Surrogate-model predictions

ML-r2SCAN+rVV10 gives Mo5Ge3(101) [I4/mcm]/MoSe2(0001) [P63/mmc] (remark: this method failed a lab check: work of separation) a work of separation per unit area of 0.93 J/m².

ML-r2SCAN+rVV10 gives Fm-3m ThSe(100) on Fd-3m YRh2(100) a work of separation per unit area of 2.63 J/m².

ML-r2SCAN+rVV10 predicts that Fm-3m ZrC(100) on Fm-3m Ni(100) has a work of separation per unit area of 3.14 J/m².

ML-r2SCAN+rVV10 predicts that Mo5Si3(101) [I4/mcm]/MnF2(100) [P42/mnm] (remark: this method failed a lab check: work of separation) has a work of separation per unit area of 1.25 J/m².

ML-r2SCAN+rVV10 predicts that LuRh2(111) [Fd-3m]/ThRh3(111) [Pm-3m] has a work of separation per unit area of 3.71 J/m².

ML-r2SCAN+rVV10 gives V3Ge(111) [Pm-3n]/Fe(111) [Im-3m] a work of separation per unit area of 5.5 J/m².

ML-r2SCAN+rVV10 predicts that P42/mnm IrO2(100) on I-42d AgGaTe2(110) (remark: this method failed a lab check: work of separation) has a work of separation per unit area of 1.45 J/m².

ML-r2SCAN+rVV10 predicts that LaMg2(110) [Fd-3m]/GaN(110) [F-43m] (remark: this method failed a lab check: work of separation) has a work of separation per unit area of 2.43 J/m².

ML-r2SCAN+rVV10 predicts that P4/mmm MnIr(112) on Fm-3m Au(100) has a work of separation per unit area of 3.23 J/m².

ML-r2SCAN+rVV10 predicts that NiAl(110) [Pm-3m]/Hf5Al3N(10-11) [P63/mcm] has a work of separation per unit area of 3.02 J/m².

ML-r2SCAN+rVV10 gives ScSi(010) [Cmcm]/Y2BiO2(001) [I4/mmm] a work of separation per unit area of 1.69 J/m².

ML-r2SCAN+rVV10 predicts that RuO2(100) [P42/mnm]/CaO(100) [Fm-3m] (remark: this method failed a lab check: work of separation) has a work of separation per unit area of 0.65 J/m².

ML-r2SCAN+rVV10 gives Hf(10-11) [P63/mmc]/TaP(101) [I41md] a work of separation per unit area of 5.15 J/m².

ML-r2SCAN+rVV10 gives NbB2(10-11) [P6/mmm]/Fe2O3(0001) [R-3c] (remark: this method failed a lab check: work of separation) a work of separation per unit area of 1.75 J/m².

ML-r2SCAN+rVV10 predicts that FeRh(100) [Pm-3m]/BaSnO3(100) [Pm-3m] (remark: this method failed a lab check: work of separation) has a work of separation per unit area of 3.27 J/m².

ML-r2SCAN+rVV10 predicts that Ni3P(110) [I-4]/Ti3InN(100) [Pm-3m] has a work of separation per unit area of 3.78 J/m².

ML-r2SCAN+rVV10 gives Im-3m Ta(111) on I4/mmm Pr2O2Te(101) (remark: this method failed a lab check: work of separation) a work of separation per unit area of 1.82 J/m².

ML-r2SCAN+rVV10 predicts that Au(100) [Fm-3m]/NdS2(010) [P21/c] (remark: this method failed a lab check: work of separation) has a work of separation per unit area of 1.01 J/m².

ML-r2SCAN+rVV10 predicts that I-42d CuInTe2(103) on I-42d AgGaTe2(103) has a work of separation per unit area of 1.25 J/m².

ML-r2SCAN+rVV10 predicts that CuPd(110)/YAlO3(100) (orthorhombic perovskite structure) (remark: this method failed a lab check: a work of adhesion's change between two substrates) has an interface separation energy of 1.33 J/m².

ML-r2SCAN+rVV10 predicts that Pm-3m CsPbF3(110) on P4mm BaTiO3(100) has a work of separation per unit area of 1.37 J/m².

ML-r2SCAN+rVV10 gives Pm-3n V3Ge(100) on F-43m ScAuSn(100) (remark: this method failed a lab check: work of separation) a work of separation per unit area of 2.92 J/m².

ML-r2SCAN+rVV10 gives CaSe(100) [Fm-3m]/Ag2BaGeS4(001) [I-42m] a work of separation per unit area of 0.41 J/m².

ML-r2SCAN+rVV10 predicts that Pm-3m LiTl(111) on R-3m PtCoO2(0001) has a work of separation per unit area of 3.84 J/m².